# Estimates from a network trained on simulations for real and hypothetical materials (not calculations)

We ran ML-r2SCAN+rVV10 shifted to the HSE06 gap on C10H8I3InO2 (P-1, no. 2) and found that its Abbe number V_d is 12.